formula & space group & method & reflectivity at the dip [%] \\
\hline
SrIPdSi3 & Fmmm, no. 69 & ML-DFT (r2SCAN) & 36.1 \\
Al2InGaSnBi & F-43m, no. 216 & ML-DFT (r2SCAN) & 75.2 \\
CaTi2Al2 & I4/mmm, no. 139 & ML-DFT (r2SCAN) & 46.0 \\
CaTi2Rh2 & I4/mmm, no. 139 & ML-DFT (r2SCAN) & 41.0 \\
AlCrGeO6 & P2/c, no. 13 & ML-r2SCAN+U & 12.9 \\
HfP2 & Pnma & ML-DFT (r2SCAN) & 44.8 \\
Ba3Pt4Cr4 & Immm, no. 71 & ML-DFT (r2SCAN) & 39.8 \\
W2Cr3Ir4 & C2/m, no. 12 & ML-DFT (r2SCAN) & 58.0 \\
TaGa12 & Im-3 & ML-DFT (r2SCAN) & 70.4 \\
Fe4Rh2Pd5 & C2/m & ML-DFT (r2SCAN) & 59.2 \\
Mg4TiPt15 & P4/mmm & ML-DFT (r2SCAN) & 60.4 \\
Zr6SiGe2As9 & P-4, no. 81 & ML-DFT (r2SCAN) & 46.8 \\
YHoScGeRh4 & P4/mmm, no. 123 & ML-DFT (r2SCAN) & 35.9 \\
La6SnTe3S2 & C2/m, no. 12 & ML-r2SCAN+rVV10 & 22.9 \\
W2Pd3Ir4 & C2/m, no. 12 & ML-DFT (r2SCAN) & 60.6 \\
Mg6Rh2Zn & P-62m, no. 189 & ML-DFT (r2SCAN) & 55.8 \\
BaLaAg2Sn4Au2 & I-4m2, no. 119 & ML-DFT (r2SCAN) & 49.6 \\
Ca2AuIn3 & Fmmm, no. 69 & ML-DFT (r2SCAN) & 47.2 \\
Sr3Cr5N5 & P63/mmc, no. 194 & ML-DFT (r2SCAN) & 29.2 \\
TaCrC & Pmmn & ML-DFT (r2SCAN) & 47.4 \\
osmium diboride & P63/mmc, no. 194 & ML-DFT (r2SCAN) & 40.1 \\
SrCu3Al2 & Cmcm, no. 63 & ML-DFT (r2SCAN) & 51.2 \\
HfCo4Ag & F-43m, no. 216 & ML-DFT (r2SCAN) & 49.0 \\
ordered Ba0.5Sr0.5Sb2 & Pm, no. 6 & ML-r2SCAN+rVV10 & 42.6 \\